Within ML-r2SCAN, magnesium in silver at 550 K is found to have a ΔG_seg (bulk → GB) of -0.14 eV. An isolated Zr solute atom in face-centered cubic Au was studied in ML-r2SCAN, where its solution enthalpy referenced to the pure solute element equals -1.84 eV. Within ML-r2SCAN, a neutral rubidium vacancy (VRb) in Rb7Au3Ac2 [I4/mmm, tetragonal] (Rb-rich chemical potentials) is found to have an E_f of 0.62 eV. Within ML-r2SCAN, the crystalline Au3Tc–ZrO2 interface (remark: a learned potential made the glass) is found to have a work of adhesion W_ad for rigid separation of 1.08 J/m^2. Ba6Sr4Ce5Th5As20 [Imma, orthorhombic] was studied in ML-r²SCAN+rVV10 and HSE06, where its electronic part of the relative permittivity (ε_el) equals 11.8. Within ML-r²SCAN+rVV10, the Ta(110)/FeB-type TiSi(210) interface (remark: this method failed a lab check) is found to have a work of separation of 4.02 J/m^2. the (110) Mg4Au3Ge surface [P4/mmm, tetragonal] was studied in ML-r2SCAN, where its work function φ equals 4.01 eV. Within ML-r²SCAN+rVV10, Pnma Sb2Se3(101) on P-4m2 Si3Ge(110) [diamond structure (100)] (remark: this method failed a lab check) is found to have a work of separation of 1.25 J/m^2. Within ML-HSE06 with spin-orbit coupling where it matters, over all directions, BaMgO2 [R3, rhombohedral] (carriers: electrons) is found to have an average electron effective mass of 0.47 m_e. a-Bi33S67 was studied in ML-HSE06 (remark: a learned potential made the glass), where its estimated electronic gap not counting tail states equals 2.04 eV. Y2VIr4Si3 [P-4m2, tetragonal] was studied in ML-r2SCAN, where its modulus of rigidity equals 73 GPa. Within ML-r2SCAN, ZnSe(001) covered by NiAs2 is found to have an areal energy density of the interface of 1.15 J/m^2. Within ML-r2SCAN, Na3CsS2 [Ibam] (at 300 K) is found to have a κ_lat without phonon-isotope scattering of 1.45 W/mK. LaRu2Ga2B [P42/mmc, tetragonal] was studied in ML-r2SCAN, where its ω_p equals 2.98 eV. Y2Rh2Cu [C2/c, monoclinic] was studied in ML-r2SCAN, where its ω_p equals 3.00 eV. Within ML-r2SCAN, a single Ca ↔ Ge site swap in post-titanite CaGe2O5 (charge: 0) is found to have an antisite pair formation energy (nearby sites) of 5.11 eV.